Surrogate-model predictions

The Be_i-Cr_i complex in β-Ga2O3 was studied in surrogate HSE06, where its pair binding energy at total charge +4 equals -1.03 eV. Substitutional Si on the Hf site next to a single Sc atom replacing Hf in HfO2 [Pca21] was studied in estimated HSE06 (remark: shallow levels aren't counted), where its transition level above valence band (0/-1) equals 1.13 eV. The Mg_Ga-Zr_Ga complex in wurtzite GaN was studied in ML-predicted HSE06, where its energy gain upon Mg_Ga(-1) + Zr_Ga(+1) → Mg_Ga–Zr_Ga(0) equals 0.54 eV. Pt on the Si sublattice and B at a site normally held by C on neighbouring sites in 4H-SiC was studied in estimated HSE06, where its binding energy (positive if they attract) (B_C(-1) + Pt_Si(-1) → B_C–Pt_Si(-2)) equals -0.15 eV. Within ML-HSE06, silver substituting for zirconium next to sodium substituting for zirconium in monoclinic ZrO2 [P21/c] is found to have a binding energy for Ag_Zr(-2) + Na_Zr(-3) → Ag_Zr–Na_Zr(-5) of -0.55 eV. A single P atom replacing Al with Si at a site normally held by Al as its nearest neighbour in α-Al2O3 was studied in ML-estimated HSE06 (remark: shallow levels aren't counted), where its (+1/-1) level measured from the valence band maximum equals 5.68 eV. Ge interstitial with charge 0 in BAs [F-43m] (zinc-blende) was studied in ML-estimated HSE06, where its migration enthalpy equals 1.55 eV. Within ML-estimated HSE06, the Cl interstitial with the Se_N substitutional defect as its nearest neighbour in 2H-AlN is found to have a pair binding energy (Se_N(+1) + Cl_i(-1) → Se_N–Cl_i(0)) of 0.86 eV.